To the reader: each result here is what a machine-learned model estimates the named functional would give, not a calculation or measurement. Some random noise has been added.

The best-site segregation energy that estimated r2SCAN assigns to the ZrGe/Ge(001) heterointerface hosting an interstitial Sc atom (remark: an idealized interface) is -2.15 eV.
As for the Ni(001)/bixbyite-type In2O3(110) interface with S at 11.0 atoms per nm² (remark: not checked against measurements), the interfacial work of separation with estimated r2SCAN comes out at 0.3 J/m².
The value we adopt for the estimated r2SCAN segregation energy per dopant atom of the Er/Si(110) heterointerface hosting the B-on-Si substitution (remark: an idealized interface) is -1.27 eV.
Note that the estimated r2SCAN segregation energy (final minus initial energy as the dopant leaves the semiconductor interior for the best interface site) for substitutional N at the interface of Ge(111) with an overlayer of Gd3Si5 (remark: an idealized interface) is -2.01 eV.
